ML-r2SCAN predicts that a neutral vacancy on the Ni sublattice in MnNi<sub>3</sub> (No. 221) (Ni-rich growth conditions) has a defect formation energy of 1.97 eV. ML-r2SCAN predicts that praseodymium(III) formate (Pr(HCO<sub>2</sub>)<sub>3</sub>) (No. 194) has a heat of formation of -1.51 eV/atom. ML-r2SCAN gives Rb2Mn3In2Cu2Br14 (Cmc21) an elastic shear modulus of 7.8 GPa. ML-HSE06 predicts that GaSnCl<sub>3</sub> (No. 148) has a high-frequency dielectric constant ε<sub>∞</sub> of 3.95. ML-r2SCAN predicts that the (0 0 1) facet of BaTaO<sub>2</sub>(AsO<sub>4</sub>) (No. 14) has a surface energy σ of 0.66 J/m^2. ML-r2SCAN predicts that a neutral O vacancy in Ti5NbO12 (C2/m) (O-rich) has a defect formation energy of 5.25 eV. ML-HSE06 gives a vacancy on the Li sublattice in LiPbO<sub>2</sub> (No. 160) (remark: further charges may be stable) a (0/-1) CTL above the VBM of 0.39 eV. ML-r2SCAN+rVV10 gives Ge2TeS (Pmc21) (temperature: 300) an isotopically pure average lattice thermal conductivity at room temperature (r2SCAN, BTE) of 1.96 W m-1 K-1.